# Neural-network predictions for possibly hypothetical materials

CaZn (Cmcm)
functional: ML-r²SCAN
633 nm reflectance: 75.0 %

Ta4W3Au (Pmmm)
functional: ML-r²SCAN
633 nm reflectance: 60.5 %